Rough figures, taken from calculations and perturbed at random

Task: estimate the approximate HSE06 result for the (Li_Ga + Cd_Ga) complex in alpha-GaN.
Answer: binding energy Eb (positive if bound) for (Cd_Ga-Li_Ga)^3- formed from Cd_Ga^- + Li_Ga^2- -1.02 eV

Q: What does approximate HSE06 give for the (V_Hf + Sn_Hf) complex in monoclinic HfO2 (P21/c) (remark: the host may rearrange around Sn_Hf–v_Hf(-1); Sn_Hf–v_Hf can rearrange into a lower defect; the host may rearrange around v_Hf(-1))?
A: The binding energy Eb (positive if bound) for (Sn_Hf-V_Hf)^- formed from Sn_Hf^0 + V_Hf^- is 0.07 eV.

Q: What does approximate HSE06 give for the (Zn_Al + Ca_Al) complex in corundum (Al2O3) (remark: the host may rearrange around Ca_Al–Zn_Al(+2))?
A: The binding energy Eb (positive if bound) for Fermi level at the valence band maximum is 0.92 eV.